Estimates, from a fitted model

Table. ML-estimated Poisson's ratio.
La5Mg7In3, 0.25
Ho2.66La0.34NbO7, 0.27
BaCuGe, 0.30
Cr0.15Ti4.85Si3, 0.22
InCu2Re, 0.33
ScCr(CO3)2, 0.30
Rb0.96Tl0.04F, 0.29
KAsCdS3, 0.28